Surrogate-model predictions

surrogate r2SCAN+rVV10 gives Nb₂B₃ (111) [Cmcm] covered by Co (100) [Fm3̄m] a work of separation of 4.03 J/m². surrogate r2SCAN+rVV10 gives TlF₃ (010) [Pnma] covered by Mo₂GaC (101̄2) [P6₃/mmc] (remark: this method failed a lab check: work of separation) a work of separation of 2.96 J/m².